Calculated results with some random noise added

We ran approximate HSE06 on Sr on Hf's site next to interstitial H in Hf0.5Zr0.5O2 in hafnia's polar orthorhombic form, with Hf and Zr in alternate (001) planes and found that its binding energy of the complex formed via Sr_Hf(-2) + H_i(-1) → Sr_Hf–H_i(-3) is 0.36 eV.